Crystal & Symmetry & System & Method & Energy of formation [eV] \\
\hline
BiGaO3 & P-62m & neutral Ga vacancy, Ga-rich & ML-r²SCAN & 7.49 \\
zirconium molybdenum nitride Zr$_{3}$MoN$_{6}$ & No. 36 & neutral vacant nitrogen site, nitrogen chemical potential at its upper limit & ML-r²SCAN & 2.41 \\
sodium manganese zirconium fluoride Na$_{5}$MnZr$_{2}$F$_{15}$ & No. 63 & neutral vacant sodium site, sodium chemical potential at its upper limit & ML-r²SCAN+U+rVV10 & 4.52 \\
Pd2PtGe2P & P63/mmc & neutral Pt vacancy, Pt-rich & ML-r²SCAN+rVV10 & 1.45 \\
CoMoC6N2 & P-31c & neutral Co vacancy, Co-rich & ML-r²SCAN & 2.23 \\
Y6Zn23 & Fm-3m & neutral Y vacancy, Y-rich & ML-r²SCAN & 2.83 \\
Hf$_{3}$GeC & No. 63 & neutral vacant carbon site, carbon chemical potential at its upper limit & ML-r²SCAN & 3.07 \\
magnesium cadmium selenide MgCdSe$_{2}$ & No. 31 & neutral vacant selenium site, selenium chemical potential at its upper limit & ML-r²SCAN+rVV10 & 3.23 \\
intermetallic ScPdAl & No. 62 & neutral vacant aluminum site, aluminum chemical potential at its upper limit & ML-PBEsol & 2.20 \\
UMg2Tl3S6 & No. 12 & neutral U vacancy (VU), U-rich & ML-r²SCAN+rVV10 & 7.36 \\
thallium copper neptunium sulfide TlCuNpS$_{3}$ & No. 63 & neutral vacant copper site, copper chemical potential at its upper limit & ML-r²SCAN+rVV10 & 1.13 \\
Pb4Se4O13 & F-43m & neutral O vacancy, O-rich & ML-r²SCAN & 1.89 \\